Surrogate-model predictions

[ML-hybrid DFT (HSE06)] wurtzite aluminium nitride, pair made of Sn incorporated on the Al sublattice and Si incorporated on the Al sublattice: pair binding energy (energy released on pairing) for neutral pair from neutral constituents = 2.07 eV
[ML-predicted hybrid DFT (HSE06)] h-BN (P63/mmc), Cl on N's site next to interstitial Na: pair binding energy (energy released on pairing) for Cl_{N}× + Naᵢ• -> (Cl_{N}–Naᵢ)• = 1.53 eV
[ML-predicted hybrid DFT (HSE06)] elemental silicon-I, pair made of interstitial vanadium and substitutional Se: pair binding energy (energy released on pairing) for Se_{Si}× + vanadiumᵢ× -> (Se_{Si}–vanadiumᵢ)× = 1.23 eV
[ML-predicted hybrid DFT (HSE06)] beta-trisilicon tetranitride (P6₃/m, no. 176), pair made of interstitial H and Sn incorporated on the Si sublattice: pair binding energy (energy released on pairing) for Sn_{Si}× + Hᵢ• -> (Sn_{Si}–Hᵢ)• = 0.1 eV
[ML-hybrid DFT (HSE06)] α-gallium(III) nitride, pair made of interstitial Be and S incorporated on the N sublattice: pair binding energy (energy released on pairing) for S_{N}• + Beᵢ•• -> (S_{N}–Beᵢ)••• = -1.13 eV
[estimated hybrid DFT (HSE06)] monoclinic hafnium dioxide (P2₁/c, no. 14), pair made of interstitial Be and Mg incorporated on the Hf sublattice: pair binding energy (energy released on pairing) for Mg_{Hf}× + Beᵢ•• -> (Mg_{Hf}–Beᵢ)•• = 0.6 eV
[ML-hybrid DFT (HSE06)] theta-aluminium oxide, pair made of Ti incorporated on the Al sublattice and C incorporated on the Al sublattice: pair binding energy (energy released on pairing) for neutral pair from neutral constituents = 0.87 eV
[ML-estimated hybrid DFT (HSE06)] hexagonal lanthanum(III) oxide, pair made of interstitial Na and a La-site vacancy: pair binding energy (energy released on pairing) for neutral pair from neutral constituents = 5.53 eV
[surrogate hybrid DFT (HSE06)] zinc-blende SiGe (F4̄3m, no. 216), pair made of Bi incorporated on the Si sublattice and Bi incorporated on the Si sublattice, modeled as an ordered alloy: pair binding energy (energy released on pairing) for Bi_{Si}• + Bi_{Si}• -> (Bi_{Si}–Bi_{Si})•• = -0.34 eV
[ML-predicted hybrid DFT (HSE06)] diamond-cubic germanium, pair made of interstitial Cu and substitutional Si: pair binding energy (energy released on pairing) for Si_{Ge}× + Cuᵢ• -> (Si_{Ge}–Cuᵢ)• = 0.04 eV
[surrogate hybrid DFT (HSE06)] alpha-SnO (P4/nmm), Hf on Sn's site next to interstitial Cr: pair binding energy (energy released on pairing) for Hf_{Sn}× + Crᵢ• -> (Hf_{Sn}–Crᵢ)• = 0.23 eV
[ML-hybrid DFT (HSE06)] zinc-blende ZnS, pair made of W incorporated on the Zn sublattice and Se incorporated on the S sublattice: pair binding energy (energy released on pairing) for neutral pair from neutral constituents = 0.32 eV
[ML-estimated hybrid DFT (HSE06)] zinc-blende gallium(III) arsenide, pair made of Y incorporated on the Ga sublattice and Ca incorporated on the Ga sublattice: pair binding energy (energy released on pairing) for Ca_{Ga}′ + Y_{Ga}× -> (Ca_{Ga}–Y_{Ga})′ = -0.07 eV
[ML-hybrid DFT (HSE06)] cubic scandium(III) oxide (Ia3̄, no. 206), pair made of Se incorporated on the O sublattice and Se incorporated on the O sublattice: pair binding energy (energy released on pairing) for Se_{O}× + Se_{O}× -> (Se_{O}–Se_{O})× = 0.33 eV
[ML-hybrid DFT (HSE06)] C (Fd-3m), P on C's site next to interstitial H: pair binding energy (energy released on pairing) for neutral pair from neutral constituents = 2.38 eV
[estimated hybrid DFT (HSE06)] wurtzite zinc(II) oxide (P6₃mc, no. 186), pair made of interstitial Cr and an O-on-Zn antisite: pair binding energy (energy released on pairing) for O_{Zn}′ + Crᵢ• -> (O_{Zn}–Crᵢ)× = 3.99 eV
[ML-hybrid DFT (HSE06)] rhombohedral lanthanum aluminum oxide, pair made of interstitial vanadium and Zr incorporated on the La sublattice: pair binding energy (energy released on pairing) for Zr_{La}• + vanadiumᵢ•• -> (Zr_{La}–vanadiumᵢ)••• = 0.27 eV
[ML-estimated hybrid DFT (HSE06)] beta-gallia (C2/m, no. 12), pair made of interstitial C and Al incorporated on the Ga sublattice: pair binding energy (energy released on pairing) for Fermi energy at mid-gap = 0.07 eV
[ML-hybrid DFT (HSE06)] α-quartz silicon dioxide (P3₂21, no. 154), pair made of interstitial N and S incorporated on the O sublattice: pair binding energy (energy released on pairing) for Fermi energy at mid-gap = 0.66 eV
[surrogate hybrid DFT (HSE06)] hafnon (hafnium orthosilicate), pair made of interstitial Co and In incorporated on the Si sublattice: pair binding energy (energy released on pairing) for In_{Si}′ + Coᵢ′ -> (In_{Si}–Coᵢ)′′ = 0.3 eV
[ML-estimated hybrid DFT (HSE06)] anatase titania, pair made of interstitial Li and Zn incorporated on the Ti sublattice: pair binding energy (energy released on pairing) for neutral pair from neutral constituents = 2.85 eV
[ML-hybrid DFT (HSE06)] cubic Y2O3 (Ia-3), Ti on Y's site next to interstitial Na: pair binding energy (energy released on pairing) for Ti_{Y}′ + Naᵢ× -> (Ti_{Y}–Naᵢ)′ = 0.54 eV
[ML-hybrid DFT (HSE06)] monoclinic hafnium zirconate (Pc, no. 7), pair made of Se incorporated on the O sublattice and Mg incorporated on the Hf sublattice, modeled as an ordered alloy: pair binding energy (energy released on pairing) for Fermi energy at mid-gap = 0.58 eV
[ML-estimated hybrid DFT (HSE06)] 2H-tungsten disulphide (P6₃/mmc, no. 194), pair made of Si incorporated on the W sublattice and Cd incorporated on the W sublattice: pair binding energy (energy released on pairing) for Cd_{W}′′ + Si_{W}′ -> (Cd_{W}–Si_{W})′′′ = -0.29 eV